crystal	functional	remark	work of separation [J/m²]
Ir(111) bonded to Mo2C(101)	ML-r2SCAN+rVV10	this method failed a lab check	4.45
CuPd(110) bonded to SnO2-terminated BaSnO3(001)	ML-r2SCAN+rVV10	this method failed a lab check	1.73
AgMg(110) bonded to MoO2(100)	ML-r2SCAN+rVV10	this method failed a lab check	1.64
K(110) bonded to PtCoO2(11−20)	ML-r2SCAN+rVV10	this method failed a lab check	1.66
AgMg(110) bonded to rock salt-structured TaN(001)	ML-r2SCAN+rVV10	this method failed a lab check	1.75
Os(0001) bonded to ZnAl2O4(001)	ML-r2SCAN+rVV10	this method failed a lab check	1.09
Pb(001) bonded to W2C(111)	ML-r2SCAN+rVV10	this method failed a lab check	1.97
Pt3Sn(111) bonded to MoC(10−11)	ML-r2SCAN+rVV10	this method failed a lab check	3.58
Bi(0001) bonded to CaCO3(10−14)	ML-r2SCAN+rVV10	this method failed a lab check	0.26
W(110) bonded to YSi(111)	ML-r2SCAN+rVV10	this method failed a lab check	3.42
Al(111) bonded to Ti-terminated PbTiO3(100)	ML-r2SCAN+rVV10	this method failed a lab check	1.27
Fe(110) bonded to tetragonal zirconia-structured HfO2(001)	ML-r2SCAN+rVV10	this method failed a lab check	1.79
Au(111) bonded to BaF2(111)	ML-r2SCAN+rVV10	this method failed a lab check	0.44
Ti(0001) bonded to C-terminated MoC(0001)	ML-r2SCAN+rVV10	this method failed a lab check	6.59
V(110) bonded to Ti-terminated TiB2(0001)	ML-r2SCAN+rVV10	this method failed a lab check	5.07
Ag(001) bonded to HfC(001)	ML-r2SCAN+rVV10	this method failed a lab check	1.69
CuAu(101) on Li2SiO3(100) (lithium metasilicate structure)	ML-r2SCAN+rVV10	this method failed a lab check	0.51
V(110) on TiB(210) (FeB structure)	ML-r2SCAN+rVV10	this method failed a lab check	4.87
K(110) bonded to Ni2Si(101)	ML-r2SCAN+rVV10	this method failed a lab check	1.29
Mo(110) bonded to LaScO3(100)	ML-r2SCAN+rVV10	this method failed a lab check	1.97
AgMg(110) bonded to Al-terminated Ti2AlC(0001)	ML-r2SCAN+rVV10	this method failed a lab check	2.08
CuZn(110) bonded to rutile-structured TiO2(100)	ML-r2SCAN+rVV10	this method failed a lab check	0.62
Co(0001) bonded to B-terminated AlB2(0001)	ML-r2SCAN+rVV10	this method failed a lab check	4.15
Ir(111) bonded to Ti-terminated Ti2SnC(0001)	ML-r2SCAN+rVV10	this method failed a lab check	6.28